Estimates from a network trained on simulations for possibly hypothetical materials

Formula & Symmetry & System & Method & Remark & Result \\
\hline
cubic Sn$_{4}$Ni$_{9}$Co$_{9}$In$_{2}$(111) & Fm$\bar{3}$m & - & ML-PBEsol & - & vacuum work function 4.6 eV \\
monoclinic CuLa$_{3}$O$_{6}$(110) & P2/m & from the bulk band edges & ML-r²SCAN & - & ionization potential 5.5 eV \\
HfVF6 & C2/m & - & ML-r2SCAN+U & - & shear elastic modulus 19 GPa \\
orthorhombic AgSbSiO$_{5}$ & Pnna & - & ML-r2SCAN+U and HSE06 & - & static k value 9 \\
a-Ba$_{0.58}$Si$_{0.42}$O$_{x}$N$_{y}$ (N/(N+O) = 0.2) & - & - & ML-r2SCAN with HSE06's shift & a learned potential made the glass; this method failed a lab check & predicted Tauc band gap 4.0 eV \\
Fm-3m Mg2Sn(111) on F-43m GaP(110) & - & - & ML-r2SCAN+rVV10 & this method failed a lab check & work of separation W$_{sep}$ 0.7 J/m^2 \\
La2Ta12Co46BIr14 & R3m & (01-15) surface & ML-r²SCAN & - & surface energy σ 2.6 J/m^2 \\
Ta(110)/Ta$_{3}$N$_{5}$(011) (pseudobrookite type) & - & - & ML-r2SCAN+rVV10 with HSE06 band edges & - & electron injection barrier 0.2 eV \\